Formula; Theory; Remark; Result
bilayer Ti2PTe2; ML-r2SCAN+rVV10; this method failed a lab check; work of adhesion 0.37 J m-2
Zn0.3125Cd0.6875Se/Cd0.5625Mg0.4375S0.75Se0.25 on In0.375Ga0.625As(001); ML-HSE06+SOC; this method failed a lab check; VBO (Zn0.3125Cd0.6875Se − Cd0.5625Mg0.4375S0.75Se0.25) 0.8 eV
a-SiO2/a-HfO2 heterostructure with a ternary oxide interlayer of 75 cation% Ge and 25 cation% Na; ML-r2SCAN; "a learned potential made the glass; this method failed a lab check; the HfO2 is largely crystalline"; V_t shift -0.55 V
a-ZnO–Ga2O3–In2O3 (85.1 mol% ZnO, 13.2 mol% Ga2O3, 1.7 mol% In2O3); ML-r2SCAN+rVV10; a learned potential made the glass; energy of formation from the elements -1.7 eV per atom
LaScO3/Ba0.5Sr0.5Hf0.25Sn0.75O3 on KTaO3(001); an ML model of a dielectric-dependent hybrid+SOC; this method failed a lab check; VBO (LaScO3 − Ba0.5Sr0.5Hf0.25Sn0.75O3) 0.7 eV
orthorhombic FeSe2(101)/orthorhombic Nd2S3(101); ML-r2SCAN+rVV10; this method failed a lab check; interfacial work of separation 0.6 J m-2
amorphous Si74Cr26 oxide; ML-r2SCAN+rVV10; a learned potential made the glass; ρ 2.7 g cm⁻³
a-(Al2O3)0.461(La2O3)0.217(SiO2)0.261(Ta2O5)0.061; ML-r2SCAN; a learned potential made the glass; estimated E_gap (incl. tail states) 4.2 eV